Values estimated by a neural network (not calculations)

Formula; Method; Remark; ΔV_T [V]
amorphous SiO2/HfO2 interface modified by an oxide layer of 50 at.% Gd and 50 at.% Y on a cation basis; ML-r²SCAN; "a learned potential made the glass; this method failed a lab check; the HfO2 is largely crystalline"; -0.425
amorphous SiO2/HfO2 interface modified by an oxide layer of 75 at.% Sr and 25 at.% Ce on a cation basis; ML-r²SCAN; "a learned potential made the glass; this method failed a lab check; the HfO2 is largely crystalline"; -0.912
amorphous SiO2/HfO2 interface modified by an oxide layer of 75 at.% Pa and 25 at.% Zr on a cation basis; ML-r²SCAN; "a learned potential made the glass; this method failed a lab check; the HfO2 is largely crystalline"; -0.163
amorphous SiO2/HfO2 interface modified by an oxide layer of 50 at.% Ga and 50 at.% Ba on a cation basis; ML-r²SCAN; "a learned potential made the glass; this method failed a lab check; the HfO2 is largely crystalline"; -0.750